Estimates, from a fitted model

# ML-estimated bulk modulus [GPa]
YPt3N 200
B$_{4}$Ru 280
Ti$_{6}$H$_{2}$S$_{13}$ 44
Si$_{2}$Bi$_{7}$H$_{3}$Rh$_{6}$O$_{25}$ 110
Fe$_{1.7}$Mg$_{0.3}$SiO$_{4}$ 150
Ti$_{0.94}$Pd$_{0.06}$H$_{1.5}$ 130
S$_{2}$InPd$_{2}$ 100
CdGd$_{2}$Se$_{4}$ (Fd-3m, cubic) 61